Surrogate-model predictions

formula  functional  remark  result
Mo(111) [Im-3m]/FeNi(101) [P4/mmm] stack  surrogate r2SCAN+rVV10  -  separation work 4.1 J/m2
P63/mmc Ti2GaN(0001) on Pnnm Ti2Se(010)  surrogate r2SCAN+rVV10  -  separation work 3.6 J/m2
PdGa(110) [P213]/Al4C3(0001) [R-3m] stack  surrogate r2SCAN+rVV10  this method failed a lab check: work of separation  separation work 1.4 J/m2
NiMnSb(111) [F-43m]/MgCu2(111) [Fd-3m] stack  surrogate r2SCAN+rVV10  -  separation work 2.8 J/m2
Pm-3m TbHg(100) on Ibam SiSe2(010)  surrogate r2SCAN+rVV10  this method failed a lab check: work of separation  separation work 2.4 J/m2
Pm-3m PrCd(100) on Fm-3m NiSi2(110)  surrogate r2SCAN+rVV10  -  separation work 2.7 J/m2
Ag(001) in contact with ScN(001) (rock salt type)  surrogate r2SCAN+rVV10  this method failed its lab check  ideal work of separation (W_sep) 1 J/m2
PdCoO2(0001) [R-3m]/HfB12(110) [Fm-3m] stack  surrogate r2SCAN+rVV10  -  separation work 5.4 J/m2
P63/m Nb3Se4(10-10) on Fm-3m DyH2(111)  surrogate r2SCAN+rVV10  -  separation work 1.4 J/m2
GeS(100) [Pnma]/Rb2P3(001) [Fmmm] stack  surrogate r2SCAN+rVV10  -  separation work 0.3 J/m2
WTe2(001) [Pmn21]/GaN(10-10) [P63mc] stack  surrogate r2SCAN+rVV10  this method failed a lab check: work of separation  separation work 0.4 J/m2
Nb(110) [Im-3m]/CoPt(001) [P4/mmm] stack  surrogate r2SCAN+rVV10  -  separation work 5.4 J/m2
Sr2Nb2O7(010) [Cmc21]/TlBr(110) [Pm-3m] stack  surrogate r2SCAN+rVV10  -  separation work 0.7 J/m2
HoTl(111) [Pm-3m]/BaAl2O4(0001) [P6322] stack  surrogate r2SCAN+rVV10  this method failed a lab check: work of separation  separation work 2.6 J/m2
Pa-3 RuS2(100) on Fm-3m LiBr(100)  surrogate r2SCAN+rVV10  -  separation work 0.7 J/m2
P63/mmc Ru(0001) on P-3m1 La2O3(01-11)  surrogate r2SCAN+rVV10  this method failed a lab check: work of separation  separation work 1.4 J/m2